crystal, functional, remark, interlayer separation energy [J/m²]
Na2Pt(OH)6 in bilayer form, ML-r2SCAN+rVV10, this method failed a lab check, 0.620
VPS3 in bilayer form, ML-r2SCAN+rVV10, this method failed a lab check, 0.264
AgGaP2S6 in bilayer form, ML-r2SCAN+rVV10, this method failed a lab check, 0.263
bilayer HfV3, ML-r2SCAN+rVV10, this method failed a lab check, 0.396
Li2WS4 in bilayer form, ML-r2SCAN+rVV10, this method failed a lab check, 0.179
CdBr(OH) in bilayer form, ML-r2SCAN+rVV10, this method failed a lab check, 0.279
Sb2TeSe2 in bilayer form, ML-r2SCAN+rVV10, this method failed a lab check, 0.311
bilayer Bi3S4, ML-r2SCAN+rVV10, this method failed a lab check, 0.317